P63/mmc Pm(0001) on P6/mmm ZrB2(10-11), fit 3 / ML-r2SCAN+rVV10 (remark: this method failed a lab check) / work of interfacial separation: 3.03 J/m^2